Approximate values from a learned model for materials that may not exist.

ML-r²SCAN predicts that Rb5SnP3 in C2/m has an optical dielectric constant calculated with r2SCAN of 5.6.

an ML model of the study of adsorption in HSE06 (starting from r2SCAN's structures) gives Nb4 S4 Ti1(31-2) surface in C2/m a hydrogen adsorption energy calculated with the HSE06 hybrid functional of -0.3 eV.

ML-r²SCAN predicts that Ba2 La6 Ni1 in Fm-3m has an estimated electronic band gap of 0.0 eV.

ML-r²SCAN predicts that Ba1 Cu1 Ga1 Pt1 in R3m has an estimated electronic band gap of 0.0 eV.

ML-r2SCAN+rVV10 predicts that amorphous Mg52Zr40Al8 oxide (remark: a learned potential made the glass) has a material density of 4.2 g/cm3.

ML-r2SCAN+rVV10 gives the (001) face of LaOCl (lanthanum oxychloride) in P4/nmm an ionization energy of 7.5 eV.

ML-r2SCAN+rVV10 predicts that amorphous Ta58Nb32Zr10 oxide (remark: a learned potential made the glass) has a formation energy of -3.0 eV per atom.

ML-r2SCAN+rVV10 with HSE06 band edges gives Fd-3m Ge(100) on P63/mmc WSe2(0001), fit 2 a valence band discontinuity ΔE_v (positive if higher in Ge) of 0.8 eV.

ML-r2SCAN+rVV10 with HSE06 band edges predicts that Fd-3m C(100) on P42/mnm SnO2(100), fit 3 has a valence band discontinuity ΔE_v (positive if higher in C) of 2.2 eV.

ML-r2SCAN+rVV10 gives monolayer BiOBr on Al(110) a W_ad (unrelaxed) of 0.3 J/m².

ML-r2SCAN with HSE06 band edges gives a F atom occupying a S lattice site (F_S) in Mg6 S5 Se1 in C2/m (remark: further charges may be stable) a (+/0) thermodynamic transition level above the valence band edge of 3.5 eV.

ML-r²SCAN gives Cu1 S2 Sc1(110) surface in I-42d an ionization energy of 5.4 eV.

ML-r²SCAN gives Co5 Mo2 Pt3 Ta7(010) surface in Cm a surface energy per unit area of 2.7 J/m².

ML-r2SCAN+rVV10 with HSE06 band edges predicts that F-43m ZnTe(111)B on Immm Li2PdO2(001) has a valence band discontinuity ΔE_v (positive if higher in ZnTe) of 1.0 eV.

ML-r2SCAN+rVV10 with HSE06 band edges gives a S vacancy (V_S) in TlI·2H2O in P2_1/c (under the most favorable growth conditions for the defect) (remark: further charges may be stable) a midgap formation energy of 1.2 eV.

ML-RPBE gives the (001) surface of In11Sb8 in Pnma a RPBE-calculated sulfur adsorption energy ΔE_S* of -0.3 eV.

an ML model of the study of a defect (r2SCAN, against HSE06's band edges) predicts that a P interstitial defect (P_i) in Cd1 Cu2 S1 Se3 Sn1 in Cm (remark: further charges may be stable) has a defect formation energy at mid-gap under the most favorable growth conditions of 2.5 eV.

ML-r²SCAN gives Ge/Ta site exchange in Ge1 Ta4 in Fm-3m (charge: 0) an energy required to interchange two atoms on nearby lattice sites of 0.7 eV.

ML-r²SCAN gives Ba1 Cs1 Hf4 N2 Sb4 in P4/mmm an estimated electronic band gap of 0.0 eV.

ML-r²SCAN predicts that CdTe(001) with a Ni3Si overlayer has an areal energy density of the interface of 1.3 J/m².

ML-r2SCAN with hybrid band edges predicts that amorphous TbO0.91N0.39 in contact with single-layer WS2 (remark: a learned potential made the glass; this method failed a lab check; 4f levels left out) has an electron tunneling barrier of 2.2 eV.

ML-r²SCAN gives amorphous Y56B44 (remark: a learned potential made the glass) a formation energy of -0.2 eV per atom.

ML-r2SCAN+rVV10 gives a-Mg0.39Si0.35Al0.26O1.48 (remark: a learned potential made the glass) a tensile modulus of 106 GPa.

ML-HSE predicts that Ga2 N4 W1 in Cc has an E_f of -0.3 eV per atom.

an ML model of a dielectric-dependent hybrid + spin-orbit coupling predicts that a La0.5Bi0.5Al0.25Sc0.75O3/KTa0.5Nb0.5O3 heterostructure (substrate: SrZrO3(001)) (remark: this method failed a lab check) has a valence band discontinuity ΔE_v (positive if higher in La0.5Bi0.5Al0.25Sc0.75O3) of 0.4 eV.

ML-r²SCAN predicts that Mn4 Se8 Zn1(110) surface in F-43m has a surface energy per unit area of 0.4 J/m².

ML-r2SCAN+rVV10 with HSE06 band edges gives a Ga(010) contact to single-layer Sb2Te3 (remark: this method failed a lab check) a barrier height Φ_Bn of -0.2 eV.

ML-r²SCAN predicts that Au2 Sc1 Zn2 in P2_1/m has an E_f of -0.5 eV per atom.

ML-r2SCAN+rVV10 with HSE06 band edges predicts that the Mo(110)–matlockite-structured LaOBr(001) interface has a barrier height Φ_Bn of 1.2 eV.

ML-r2SCAN+rVV10 predicts that Ta0.47Fe0.44B0.09 metallic glass (density 2.536 g/cm³) (remark: a learned potential made the glass) has a formation energy of 0.2 eV per atom.

ML-r2SCAN+rVV10 gives C18H30Al4O2 in P-1 an effective mass of electrons of 5 mₑ.

ML-HSE06 + spin-orbit coupling predicts that an In0.125Ga0.875As0.1875Sb0.8125/In0.4375Al0.5Ga0.0625As0.1875Sb0.8125 heterostructure (substrate: GaSb(001)) (remark: this method failed a lab check) has a conduction band discontinuity ΔE_c (positive if higher in In0.4375Al0.5Ga0.0625As0.1875Sb0.8125) of 0.5 eV.